Calculated results with some random noise added

Calculations on Al substituting Hf and migrating via a Hf vacancy [-5] in HfO2 (monoclinic) with approximate r2SCAN (remark: The guest and the vacancy have formal charges of one sign, so they may repel, and be kept together only by the definition) yield a diffusion barrier (along [0 0 1]) of 2.14 eV.